Estimates for ideal, clean interfaces

| crystal | functional | work of separation W<sub>sep</sub> [J/m^2] |
|---|---|---|
| I4/mcm Nb5Si3(100) on R-3c Ni3C(10-14) | surrogate r²SCAN+rVV10 | 4.68 |
| PrSF(001)/Cu<sub>3</sub>TaS<sub>4</sub>(100) interface | surrogate r²SCAN+rVV10 | 0.85 |
| ZrSe<sub>3</sub>(001)/BeSe(100) interface | surrogate r²SCAN+rVV10 | 0.29 |
| Pt<sub>3</sub>Si(110)/ScSe(100) interface | surrogate r²SCAN+rVV10 | 2.63 |